SrSnO3/Ag0.5K0.5NbO3 heterostructure grown on SrTiO3(001)
functional: an ML model of a dielectric-dependent hybrid + spin-orbit coupling
remark: this method failed a lab check
hole barrier from the first layer into the second: -1.17 eV

K0.5Ag0.5Ta0.75Nb0.25O3/Ca0.5Pb0.5Sn0.5Ti0.5O3 heterostructure grown on SrTiO3(001)
functional: an ML model of a dielectric-dependent hybrid + spin-orbit coupling
remark: this method failed a lab check
hole barrier from the first layer into the second: -0.86 eV

BaGeO3/NaSb0.5Ta0.5O3 heterostructure grown on Ba0.5Ca0.5TiO3(001)
functional: an ML model of a dielectric-dependent hybrid + spin-orbit coupling
remark: this method failed a lab check
hole barrier from the first layer into the second: 0.76 eV

YScO3/PbSnO3 on NaNbO3(001)
functional: an ML model of a dielectric-dependent hybrid + spin-orbit coupling
remark: this method failed a lab check
hole barrier from the first layer into the second: -0.56 eV